At the ML-r²SCAN+rVV10 with HSE06 band edges level, the FeP2(010) [Pnnm]/SiC2N4(110) [Pn-3m] heterojunction, fit 2 shows a valence band offset (FeP2 relative to SiC2N4) of 1.16 eV. According to ML-r²SCAN+rVV10 with HSE06 band edges, the MgF2(100) [P42/mnm]/BN(0001) [P63/mmc] heterojunction, fit 2 has a valence band offset (MgF2 relative to BN) of -4.86 eV. According to ML-r²SCAN with HSE06 band edges, O-site F (F_O) in Ta9VO25 in I-4, no. 82 (growth conditions giving the lowest defect formation energy) (remark: further charges may be stable) has an energy of defect formation with the Fermi level at the gap centre of -0.87 eV. According to ML-r²SCAN+rVV10, a-La16.7Te11.5W4.2Ti2.4O65.3 (remark: a learned potential made the glass) has a formation energy of -2.67 eV per atom.